Surrogate-model predictions

Within ML-predicted DFT-HSE06, a Se–Si defect pair (SeO–SiHf) in monoclinic HfO2 (P21/c, monoclinic) is found to have a binding energy Eb ((Se_O–Si_Hf)^2+ formed from Se_O^2+ + Si_Hf^0, positive if bound) of 2.13 eV. An Al–Au defect pair (AlSi–AuSi) in Si was studied in estimated DFT-HSE06, where its binding energy Eb ((Al_Si–Au_Si)^- formed from Al_Si^- + Au_Si^0, positive if bound) equals 0.71 eV. A C–Ga defect pair (CZr–GaZr) in m-O2Zr was studied in estimated DFT-HSE06, where its binding energy Eb ((C_Zr–Ga_Zr)^- formed from C_Zr^0 + Ga_Zr^-, positive if bound) equals 0.67 eV.